Surrogate-model predictions

Formula	Method	Remark	Result
TiAl(101) in contact with Nb₂O₅(100)	ML-r2SCAN+rVV10	this method failed a lab check: a work of adhesion's change between two substrates	work of separation (WoS) 2.07 J/m2
Cu₃Sn(001) on top of MgI₂(0001)	ML-r2SCAN+rVV10	this method failed a lab check: work of separation	work of interfacial separation 0.23 J/m2